Machine-learning estimates, not calculations

| compound | space group | system | functional | remark | result |
|---|---|---|---|---|---|
| quartz (SiO2) | P3_221 | complex formed by a S atom occupying an O lattice site and a Ca atom occupying a Si lattice site | surrogate HSE06 | shallow levels aren't counted | (+1/+2) thermodynamic transition level above the valence band edge 1.81 eV |
| anatase TiO2 | - | complex formed by a Si atom occupying a Ti lattice site and a S atom occupying an O lattice site | ML-estimated HSE06 | shallow levels aren't counted | (0/+2) thermodynamic transition level above the valence band edge 2.36 eV |